Predictions of a model fitted to DFT for possibly hypothetical materials (not simulated directly).

Within ML-DFT-r2SCAN, BaTi4N4 in P-4m2 is found to have a plasma frequency of 3.0 eV.
Within ML-DFT-r2SCAN, triclinic Cu4Zn3La9 in P1 is found to have a plasma frequency of 1.6 eV.
Within ML-r2SCAN, from the Fermi surface, cubic InSiAs2O4 in Im-3m is found to have a mean plasma frequency of 3.8 eV.
rhombohedral Nb2TiSc2N5 in R-3m was studied in ML-DFT-r2SCAN, where its plasma frequency equals 5.5 eV.
tetragonal K8RbCl in I4/mmm was studied in ML-DFT-r2SCAN, where its plasma energy in r2SCAN equals 3.5 eV.
Within ML-DFT-r2SCAN, BaZn2Ga2 in I4/mmm is found to have a plasma frequency of 5.5 eV.
Within ML-DFT-r2SCAN, tetragonal Au6Fe11GaV3 in I4/mmm is found to have a plasma frequency of 3.8 eV.
Ba5Mg4In4 in I4/m was studied in ML-DFT-r2SCAN, where its plasma frequency equals 2.2 eV.
monoclinic MoTa2SeO5 in Cm was studied in ML-r2SCAN+rVV10, where its plasma frequency equals 2.3 eV.
Within ML-DFT-r2SCAN, hexagonal GaY4N2O in P-6m2 is found to have a plasma frequency of 3.1 eV.
Within ML-r2SCAN+rVV10, monoclinic Bi5Be2Sr5 in C2/m is found to have a plasma frequency of 2.0 eV.
Within ML-DFT-r2SCAN, tetragonal Ta5Ge4Ir in P4/mmm is found to have a plasma frequency of 4.7 eV.